Rough figures, taken from calculations and perturbed at random

At the approximate HSE06 level, substitutional Hf on the Zr site in the first coordination shell of one Ca atom in place of a host Zr atom in baddeleyite (ZrO2) (remark: the host may rearrange around Ca_Zr–Hf_Zr(0); the host may rearrange around Ca_Zr(0)) shows a binding energy for all-neutral constituents of 0.15 eV.
According to approximate HSE06, C on O's site next to a vacancy of O in HfO2 in Pca21 has a binding energy (positive if they attract) (C_O(-2) + v_O(0) → C_O–v_O(-2)) of 0.85 eV.